Surrogate-model predictions

Crystal & Symmetry & System & Theory & Result \\
\hline
quartz-type germania & - & Ga–Fe defect pair (Ga_Ge–Fe_Ge) & estimated HSE06 & binding energy (energy cost of separating the pair) for Fe_Ge^{0} + Ga_Ge^{0} ⇌ (Fe_Ge-Ga_Ge)^{0} 1.02 eV \\
β-silicon nitride & - & H–C defect pair (H_i–C_i) & ML-HSE06 & binding energy (energy cost of separating the pair) for C_i^{1+} + H_i^{1+} ⇌ (C_i-H_i)^{2+} -0.41 eV \\
monoclinic hafnia & P21/c & P–Al defect pair (P_Hf–Al_Hf) & surrogate HSE06 & binding energy (energy cost of separating the pair) for neutral defects 4.16 eV \\
zinc-blende CdTe & F-43m & Mg on Cd's site next to a vacancy of Cd & surrogate HSE06 & binding energy (energy cost of separating the pair) for Fermi energy at the conduction band edge 0.04 eV \\
ZrSiO4 & I41/amd & Zr on O's site next to interstitial Fe & estimated HSE06 & binding energy (energy cost of separating the pair) for neutral defects 1.53 eV \\
ordered Hf0.5Zr0.5O2 & Pc & S–La defect pair (S_O–La_Hf), ordered alloy structure & estimated HSE06 & binding energy (energy cost of separating the pair) for La_Hf^{1-} + S_O^{4+} ⇌ (La_Hf-S_O)^{3+} 1.05 eV \\
zinc oxide & - & Lu–Al defect pair (Lu_Zn–Al_Zn) & ML-HSE06 & binding energy (energy cost of separating the pair) for neutral defects -0.43 eV \\
h-boron nitride & - & F–Ca defect pair (F_N–Ca_B) & ML-HSE06 & binding energy (energy cost of separating the pair) for Ca_B^{1-} + F_N^{1+} ⇌ (Ca_B-F_N)^{0} 3.95 eV \\
rhombohedral LAO & R-3c & Y–Y defect pair (Y_Al–Y_Al) & ML-predicted HSE06 & binding energy (energy cost of separating the pair) for Y_Al^{1+} + Y_Al^{1+} ⇌ (Y_Al-Y_Al)^{2+} 0.06 eV \\
rutile titanium dioxide & P42/mnm & F–S defect pair (F_i–S_O) & ML-estimated HSE06 & binding energy (energy cost of separating the pair) for S_O^{0} + F_i^{1-} ⇌ (S_O-F_i)^{1-} 0.2 eV \\
4H-SiC & P63mc & C on Si's site next to interstitial vanadium (V, which isn't a vacancy) & ML-predicted HSE06 & binding energy (energy cost of separating the pair) for C_Si^{0} + vanadium_i^{2+} ⇌ (C_Si-vanadium_i)^{2+} 1.86 eV \\
bixbyite indium(III) oxide & - & S–C defect pair (S_O–C_In) & surrogate HSE06 & binding energy (energy cost of separating the pair) for C_In^{1+} + S_O^{2+} ⇌ (C_In-S_O)^{3+} 1.5 eV \\
IGZO & P2/m & N–S defect pair (N_i–S_O), ordered alloy structure & estimated HSE06 & binding energy (energy cost of separating the pair) for S_O^{0} + N_i^{0} ⇌ (S_O-N_i)^{0} -0.1 eV \\
silicon & - & Cu–Au defect pair (Cu_i–Au_Si) & estimated HSE06 & binding energy (energy cost of separating the pair) for Au_Si^{1-} + Cu_i^{0} ⇌ (Au_Si-Cu_i)^{1-} 1.16 eV \\
gallium nitride & - & Cd–Ag defect pair (Cd_Ga–Ag_Ga) & estimated HSE06 & binding energy (energy cost of separating the pair) for neutral defects 0.43 eV \\
zinc-blende SiGe & F-43m & Al on Ge's site next to Sb on Ge's site, an ordered alloy & ML-HSE06 & binding energy (energy cost of separating the pair) for Fermi energy at the conduction band edge 0.31 eV \\
corundum (aluminum oxide) & - & Ni–Ca defect pair (Ni_i–Ca_Al) & ML-predicted HSE06 & binding energy (energy cost of separating the pair) for Fermi energy at the conduction band edge 0.09 eV \\
monoclinic gallium(III) oxide & - & F–vacancy defect pair (F_i–v_Ga) & surrogate HSE06 & binding energy (energy cost of separating the pair) for neutral defects 2.17 eV \\
hexagonal lanthana & P-3m1 & Zn–C defect pair (Zn_La–C_O) & ML-estimated HSE06 & binding energy (energy cost of separating the pair) for C_O^{6+} + Zn_La^{1-} ⇌ (C_O-Zn_La)^{5+} 2.54 eV \\
wurtzite beryllium oxide & - & P–Ba defect pair (P_O–Ba_Be) & estimated HSE06 & binding energy (energy cost of separating the pair) for Ba_Be^{1+} + P_O^{1+} ⇌ (Ba_Be-P_O)^{2+} 2.72 eV \\
gallium arsenide & - & Co–P defect pair (Co_i–P_As) & ML-HSE06 & binding energy (energy cost of separating the pair) for Fermi energy at mid-gap 0.05 eV \\
α-quartz SiO2 & P3221 & F on O's site next to S on O's site & ML-predicted HSE06 & binding energy (energy cost of separating the pair) for F_O^{1+} + S_O^{0} ⇌ (F_O-S_O)^{1+} 0.59 eV \\
monoclinic ZrO2 & P21/c & Si on O's site next to Zn on Zr's site & ML-estimated HSE06 & binding energy (energy cost of separating the pair) for Si_O^{4+} + Zn_Zr^{2-} ⇌ (Si_O-Zn_Zr)^{2+} 3.85 eV \\
2H-tungsten diselenide & - & Ni–Hf defect pair (Ni_i–Hf_W) & estimated HSE06 & binding energy (energy cost of separating the pair) for neutral defects 1.43 eV \\
zinc-blende AlAs & F-43m & N on As's site next to a vacancy of As & ML-HSE06 & binding energy (energy cost of separating the pair) for N_As^{0} + v_As^{3+} ⇌ (N_As-v_As)^{3+} 0.18 eV \\
germanium & - & Te–Pt defect pair (Te_Ge–Pt_Ge) & surrogate HSE06 & binding energy (energy cost of separating the pair) for neutral defects 1.85 eV \\
C & Fd-3m & Te on C's site next to interstitial Ni & ML-HSE06 & binding energy (energy cost of separating the pair) for Te_C^{1+} + Ni_i^{0} ⇌ (Te_C-Ni_i)^{1+} 2.01 eV \\
aluminum nitride & - & Sc–K defect pair (Sc_Al–K_Al) & surrogate HSE06 & binding energy (energy cost of separating the pair) for K_Al^{2-} + Sc_Al^{0} ⇌ (K_Al-Sc_Al)^{2-} 0.05 eV \\
zircon-type hafnium silicate & - & Si–C defect pair (Si_Hf–C_O) & estimated HSE06 & binding energy (energy cost of separating the pair) for Fermi energy at mid-gap 1.88 eV \\
rutile tin dioxide & - & P–F defect pair (P_Sn–F_O) & estimated HSE06 & binding energy (energy cost of separating the pair) for F_O^{1+} + P_Sn^{1+} ⇌ (F_O-P_Sn)^{2+} 0.09 eV \\